Surrogate-model predictions

silicon, complex of a gold atom occupying a silicon site and substitutional zinc on the silicon sublattice by ML-estimated HSE06 (remark: shallow levels aren't counted) -> 0/-1 level relative to the VBM 0.38 eV
alpha-Al2O3 in R-3c, single Mn interstitial and Mg at a site normally held by Al side by side by surrogate HSE06 (remark: shallow levels aren't counted) -> transition level above valence band (+1/0) 3.97 eV
HfO2 in Pca21, nearest-neighbor pair of a Cr atom at an interstitial site and W substituting for Hf by surrogate HSE06 -> energy released by the reaction W_Hf(+1) + Cr_i(+2) → W_Hf–Cr_i(+3) 0.25 eV
4H-SiC in P63mc, Cu_C-Ni_C pair by ML-predicted HSE06 -> binding energy (positive if they attract) (Cu_C(-2) + Ni_C(-1) → Cu_C–Ni_C(-3)) 0.56 eV
BN in F-43m, Si_B-Zr_B pair by estimated HSE06 (remark: shallow levels aren't counted) -> location of ε(0/-1) above the valence band edge 5.49 eV
α-GaN, N vacancy paired with a Be interstitial by surrogate HSE06 -> stabilization energy of the pair in v_N(+1) + Be_i(+2) → v_N–Be_i(+3) -0.49 eV
GeO2 in P42/mnm, interstitial Br atoms in charge state -1, rutile by ML-HSE06 -> migration barrier 0.54 eV
alpha-quartz SiO2 in P3221, Zn on Si's site next to interstitial O by ML-predicted HSE06 -> binding energy (positive if they attract) (between neutral defects) 2.23 eV
Hf0.5Zr0.5O2 in hafnia's polar orthorhombic form, with Hf and Zr in alternate (001) planes, substitutional Si on the O sublattice beside a Na atom occupying a Zr site by surrogate HSE06 -> binding energy (positive if they attract) (Na_Zr(-3) + Si_O(+6) → Na_Zr–Si_O(+3)) 4.33 eV